Estimates, from a fitted model

# ML-estimated workfunction [electronvolts]; ML-estimated modulus of elasticity [GPa]; ML-estimated thermal conductivity κ [W/(cm K)]
NiSr = 2.47 41 0.078
YO₃ (yttrium oxide) = 5.16 150 0.0381
Ca₅RuO₇ (calcium ruthenium oxide) = 2.77 160 0.0387
Ni₀.₃Li₆.₇Sn₂ intermetallic [Cmmm] = 3.26 53 0.124
La0.58Ca0.42B6 = 2.73 340 0.445
Ca₂O (calcium oxide) = 2.89 42 0.78
MgGa2Si4Ge2 = 4.41 100 0.089
TlBi₀.₈Sb₀.₂Te₂ = 4.76 51 0.0081
PdICl = 5.10 20 0.0233
MoOs₇ intermetallic = 5.17 610 0.59
P2Te2S = 4.95 39 0.0141
La₀.₁₇Ca₀.₈₃B₆ (lanthanum calcium boride) = 2.70 250 0.178
NdBe₃P₁₂ (neodymium beryllium phosphide) = 4.62 120 0.0403
Sb₀.₀₂P₀.₉₈ = 4.42 49 0.142